Surrogate-model predictions

ML-predicted r2SCAN+rVV10 run on Fm-3m Pt(110) on Amm2 KNbO3(100) (remark: this method failed a lab check: work of separation) finished: work per unit area to separate the interface into two free surfaces = 0.66 J m⁻²
ML-predicted r2SCAN+rVV10 run on RbI(110) on BaI₂(101) finished: work per unit area to separate the interface into two free surfaces = 0.32 J m⁻²
ML-predicted r2SCAN+rVV10 run on Cmcm NiB(010) on Pnma Nb2C(201) finished: work per unit area to separate the interface into two free surfaces = 4.08 J m⁻²
ML-predicted r2SCAN+rVV10 run on CrSi₂(101̄0) on NiF₂(110) finished: work per unit area to separate the interface into two free surfaces = 1.19 J m⁻²
ML-predicted r2SCAN+rVV10 run on Fddd Ag2SeO4(001) on R-3m Tl2O(0001) finished: work per unit area to separate the interface into two free surfaces = 0.57 J m⁻²
ML-predicted r2SCAN+rVV10 run on Ti₆O(0001) on ZrNi₃(101̄0) finished: work per unit area to separate the interface into two free surfaces = 5.18 J m⁻²
ML-predicted r2SCAN+rVV10 run on Li(111) on CaZn₂As₂(0001) (remark: this method failed a lab check: work of separation) finished: work per unit area to separate the interface into two free surfaces = 1.5 J m⁻²
ML-predicted r2SCAN+rVV10 run on MoSi₂(101) on YH₂(111) finished: work per unit area to separate the interface into two free surfaces = 2.1 J m⁻²
ML-predicted r2SCAN+rVV10 run on Ru(0001) coating on LiGaO₂(010) (β-NaFeO2 structure) (remark: this method failed a lab check: a work of adhesion's change between two substrates) finished: reversible work per unit area to separate the interface into two free surfaces = 1.8 J m⁻²
ML-predicted r2SCAN+rVV10 run on ScAl₃(110) on CoGa(111) finished: work per unit area to separate the interface into two free surfaces = 3.87 J m⁻²
ML-predicted r2SCAN+rVV10 run on SmRh(111) on Ti₃InN(111) finished: work per unit area to separate the interface into two free surfaces = 3.43 J m⁻²
ML-predicted r2SCAN+rVV10 run on Th(111) on TaB₂(101̄1) finished: work per unit area to separate the interface into two free surfaces = 3.01 J m⁻²
ML-predicted r2SCAN+rVV10 run on YPd₃(110) on PbZrO₃(001) (remark: this method failed a lab check: work of separation) finished: work per unit area to separate the interface into two free surfaces = 1.8 J m⁻²
ML-predicted r2SCAN+rVV10 run on Pnnm CuSe2(101) on Pm-3m CsBr(110) (remark: this method failed a lab check: work of separation) finished: work per unit area to separate the interface into two free surfaces = 0.26 J m⁻²
ML-predicted r2SCAN+rVV10 run on P-3m1 Ta2C(10-10) on Cmcm InVO4(011) (remark: this method failed a lab check: work of separation) finished: work per unit area to separate the interface into two free surfaces = 3.12 J m⁻²
ML-predicted r2SCAN+rVV10 run on Pm-3m MgPd(111) on Pnnm PtGe2(010) finished: work per unit area to separate the interface into two free surfaces = 2.46 J m⁻²